Output of a DFT surrogate for known or invented materials:

[ML-r2SCAN] Co3Pd4Sn2 (C2/m, #12): absorption cross section per unit volume of a small sphere in water from 400 to 700 nm = 19 μm²/μm³
[ML-r2SCAN+rVV10] La6Bi2Te3Se (C2/m, #12): ε2 at 5 eV excluding the intraband (Drude) term = 9
[ML-r2SCAN+rVV10] glassy 36.6Al2O3-59.2CaO-4.2P2O5 (mol%) (remark: a learned potential made the glass): average coordination number of the cations = 5.0
[ML-r2SCAN] La2RuAg2 (Amm2, #38): minimum plasma energy ħω_p = 2.7 eV
[ML-r2SCAN] In15GaSn6As9 (P-6, #174): ε2 at 1 eV excluding the intraband (Drude) term = 21
[ML-r2SCAN+rVV10 shifted to the HSE06 gap] (C2H5N4)(NO3) (Cc, #9): estimated onset–gap separation (E_onset − E_gap) = 0.05 eV
[ML-r2SCAN+U shifted to the HSE06 gap] wolframite-type nickel tungstate: lowest photon energy with direct absorption coefficient α_dir ≥ 1 μm⁻¹ = 4.2 eV
[ML-r2SCAN+rVV10] P-3m1 CaMg2N2(10-11) on P-3m1 SrMg2Sb2(0001): interface dipole barrier = -1.3 eV